According to ML-r²SCAN+rVV10, triclinic Li2Sr2Na4BaSe6 (P-1, No. 2) (temperature: 300) has a mean lattice thermal conductivity with one isotope of each element at 300 K by the Boltzmann equation in r2SCAN of 1.96 W/(m K).